Properties predicted by machine learning for materials that may not exist (not calculations):

According to ML-HSE06 hybrid DFT, TbInSiO$_{5}$ (P$\bar{1}$) (remark: 4f levels left out) has a predicted band gap of 5.0 eV.